# Machine-learning estimates for known or invented materials

Within ML-r2SCAN+rVV10, Sr2SeTe (space group R-3m) is found to have a mean lattice thermal conductivity with one isotope of each element at 300 K by the Boltzmann equation in r2SCAN of 7.5 W/(m K).
Within ML-r2SCAN meta-GGA, Ta3V3Ir2 (space group Pmm2) is found to have a phonon-limited resistivity at 300 K of 21.2 μΩ cm.
Within ML-r2SCAN meta-GGA, a single tantalum impurity atom in fcc magnesium is found to have a heat of solution from its element of 1.51 eV.
The (101) facet of Pt3P4 (space group Pc) was studied in ML-r2SCAN meta-GGA, where its work function equals 5.23 eV.
ScVCrAl (space group F-43m) was studied in ML-r2SCAN, quasi-harmonic to first order, where its mean linear thermal expansion at 300 K by r2SCAN equals 12.7 10⁻⁶/K.
Within ML-r2SCAN+rVV10, amorphous 43.9La2O3·43Sc2O3·13.1SiO2 (remark: a learned potential made the glass) is found to have a formation energy of -3.72 eV/atom.
Within ML-HSE06 hybrid DFT, N_Se in antimony selenide (space group C2/m) (remark: further charges may be stable) is found to have a transition level above valence band (+1/0) of 0.01 eV.
A neutral Ba vacancy in Ba2NiTeO6 (space group Fm-3m) (Ba-rich) was studied in ML-r2SCAN+U, where its defect formation energy equals 10.38 eV.
Within ML-r2SCAN meta-GGA, YTi15In3Pt6Rh3 (space group P63/mmc) is found to have a bulk modulus of 152 GPa.
C_N in beryllium silicon nitride (space group Pna21) was studied in ML-r2SCAN with HSE06 band edges (remark: further charges may be stable), where its transition level above valence band (0/-1) equals 2.13 eV.
N10H16Al2 (space group P21/c) was studied in ML-r2SCAN+rVV10, where its mean electron mass equals 0.55 m_e.
Within an ML model of an optimally tuned hybrid with spin-orbit coupling, FeSbS (space group Fdd2) is found to have an estimated band gap of 0.80 eV.